Machine-learning estimates, not calculations

Compound, Method, Remark, Work of separation [J/m²]
hexagonal Be(10-10) covered by tetragonal HfH2(112), ML-predicted r2SCAN+rVV10, -, 2.7
I41/amd Sn(101) on P4/mbm Hf3Ge2(100), ML-predicted r2SCAN+rVV10, -, 2.39
cubic RuTe2(100) covered by cubic CoAl(100), ML-predicted r2SCAN+rVV10, this method failed a lab check: work of separation, 2.99
Fddd Sc2Te3(001) on Im-3 IrP3(110), ML-predicted r2SCAN+rVV10, -, 1.46
orthorhombic InI(001) covered by cubic Pt(110), ML-predicted r2SCAN+rVV10, this method failed a lab check: work of separation, 1.79
Cmcm ZrGe2(001) on Fm-3m ZrB12(100), ML-predicted r2SCAN+rVV10, -, 2.31
hexagonal Zr5Si3(10-10) covered by monoclinic ZrTe3(001), ML-predicted r2SCAN+rVV10, -, 2.07
hexagonal Sc2O2S(0001) covered by hexagonal K3Sb(0001), ML-predicted r2SCAN+rVV10, -, 0.36
hexagonal Re(10-10) covered by cubic HoS(100), ML-predicted r2SCAN+rVV10, -, 2.36
orthorhombic Sr3SiO(010) covered by cubic Li3Sb(100), ML-predicted r2SCAN+rVV10, -, 1.31
cubic NiAl(111) covered by cubic Li(100), ML-predicted r2SCAN+rVV10, -, 2.5
orthorhombic PtSi(100) covered by tetragonal Pt2Si(101), ML-predicted r2SCAN+rVV10, -, 2.63